Surrogate-model predictions

Q: What does estimated r2SCAN+rVV10 give for TmIn3(100) covered by ThTe(111)?
A: The work per unit area to separate the interface into two free surfaces is 1.96 J m-2.

Task: estimate the estimated r2SCAN+rVV10 result for As2Te3(100) covered by Pd(110) (remark: this method failed a lab check: work of separation).
Answer: work per unit area to separate the interface into two free surfaces 2.41 J m-2

Q: What does estimated r2SCAN+rVV10 give for Fm-3m Co2MnSn(100) on I-43d Cu15Si4(100)?
A: The work per unit area to separate the interface into two free surfaces is 3.8 J m-2.

Q: What does estimated r2SCAN+rVV10 give for Cr(100) covered by Ta2Ni(110)?
A: The work per unit area to separate the interface into two free surfaces is 4.11 J m-2.